1. Rh(111)/diamond-type C(001) stack: ML-r2SCAN+rVV10 (remark: this method failed a lab check) work of separation 4.11 J/m²
2. monoclinic YbGdO4 (P2/c, no. 13): ML-r2SCAN mean electron effective mass 20.4 electron masses
3. rhombohedral ZnTiTe3 (R3c, no. 161): ML-HSE06, on the structure from r2SCANh electronic permittivity in HSE06 17.3
4. orthorhombic BaCdPd2Sn4O12(100) surface (Pmmm, no. 47): ML-r2SCAN+rVV10 surface energy 1.38 J/m²
5. hexagonal ZrCuAl(10-10) surface (P-62m, no. 189): ML-r2SCAN+rVV10 work function 3.89 eV
6. rhombohedral NaTmO2(11-23) surface (R-3m, no. 166), from the bulk band edges: ML-HSE06 (remark: 4f levels left out) ionization potential 5.54 eV
7. In0.25Ga0.75P/Zn0.75Mg0.25S0.1875Se0.8125 on In0.375Al0.625As(001): ML-HSE06+SOC (remark: this method failed a lab check) electron barrier from the first layer into the second 0.07 eV
8. NaAlSe2 (I213), Se on Al's site: ML-r2SCAN with HSE06 band edges (remark: further charges may be stable) transition level above valence band (0/-1) 1.46 eV
9. cubic calcium metal (Im-3m, no. 229), dilute limit of Zn doping: ML-r2SCAN heat of solution from its element 0.24 eV
10. La3In on top of GaSb(110): ML-r2SCAN interface energy -2.00 J/m²
11. tetragonal Ra2AlO3F(001) surface (P4/nmm, no. 129): ML-r2SCAN ionization potential 2.88 eV
12. CaFe2O4-type BaLa2O4, La_Ba defect, in the growth environment that most promotes this defect: ML-r2SCAN with HSE06 band edges (remark: further charges may be stable) formation energy with Fermi level in mid gap -1.37 eV